Output of a DFT surrogate for possibly hypothetical materials (not calculations):

Compound  Functional  Remark  Result
stack with a mixed oxide of gadolinium (75%) and bismuth (25%) between amorphous SiO2 and amorphous HfO2  ML-DFT-r2SCAN  a learned potential made the glass; this method failed a lab check; the HfO2 is largely crystalline  gate threshold voltage shift -0.570 V
silicon lanthanum oxynitride glass (La/(Si+La) = 0.34, N/(N+O) = 0.22)  an ML model of a learned potential  -  density 4.07 g/cm^3
monolayer HfSe2 on Ta2Se  ML-r2SCAN+rVV10 with HSE06 band edges  this method failed a lab check  n-SBH 0.18 eV
crystalline BaRuN2/a-HfO2 interface  ML-DFT-r2SCAN  a learned potential made the glass  work of separation W_sep without relaxation 2.01 J/m^2